According to ML-r2SCAN, Fe15Ni3Ir2 (R3m) has an average sound velocity of 3.08 km s⁻¹.

According to ML-r2SCAN+rVV10, CoV6Se6 (C2/m) has an average sound velocity of 2.98 km s⁻¹.

According to ML-r2SCAN, KCrO3F (P1) has an average sound velocity of 2.12 km s⁻¹.

At the ML-r2SCAN+rVV10 level, HgInGaSnP4 (I-4) shows an average sound velocity of 2.91 km s⁻¹.

According to ML-r2SCAN, Ba3Pd2As (P4/mmm) has an average sound velocity of 1.76 km s⁻¹.

According to ML-r2SCAN, YCo2Sb2 (P4/nmm) has an average sound velocity of 2.44 km s⁻¹.

According to ML-r2SCAN, Sc3ReB7 (Cmcm) has an average sound velocity of 6.20 km s⁻¹.

According to ML-r2SCAN+rVV10, ordered Mg0.5Zn0.5Te (P-4m2) has an average sound velocity of 2.16 km s⁻¹.

At the ML-r2SCAN level, Ca7Pd3 (Pmm2) shows an average sound velocity of 2.32 km s⁻¹.

According to ML-r2SCAN+rVV10, Cu2NbSe4 (P-42m) has an average sound velocity of 1.75 km s⁻¹.

According to ML-r2SCAN, LaMg2Ag (Cmcm) has an average sound velocity of 2.37 km s⁻¹.

At the ML-r2SCAN level, Cu2CoNi9 (P4/mmm) shows an average sound velocity of 3.55 km s⁻¹.

At the ML-r2SCAN level, Y2Rh5P2 (P4/mmm) shows an average sound velocity of 3.52 km s⁻¹.

According to ML-r2SCAN, Mn5CuNi3Pd2 (P4/mmm) has an average sound velocity of 3.26 km s⁻¹.

According to ML-r2SCAN, MnCo2GeAs (I4mm) has an average sound velocity of 3.03 km s⁻¹.

According to ML-r2SCAN, Sr2Co4Mo3P3Se2 (R3) has an average sound velocity of 3.03 km s⁻¹.

At the ML-r2SCAN level, CrSF (P2_1/c) shows an average sound velocity of 3.58 km s⁻¹.

At the ML-r2SCAN level, PrCaPb (P6_3mc) shows an average sound velocity of 2.28 km s⁻¹.

At the ML-r2SCAN level, Zr2Co2Ir (Immm) shows an average sound velocity of 2.35 km s⁻¹.

According to ML-r2SCAN+rVV10, NbS2BrCl (P-1) has an average sound velocity of 2.31 km s⁻¹.

According to ML-r2SCAN, Sc12Ir6Sr (Im-3) has an average sound velocity of 2.14 km s⁻¹.

According to ML-r2SCAN, Ti9MoPd2Se12S6 (I4mm) has an average sound velocity of 2.81 km s⁻¹.

According to ML-r2SCAN, CsGeIO6 (Pbcn) has an average sound velocity of 2.88 km s⁻¹.

At the ML-r2SCAN level, Na5Dy4Hf5Fe2Si4 (P4/m) shows an average sound velocity of 2.26 km s⁻¹.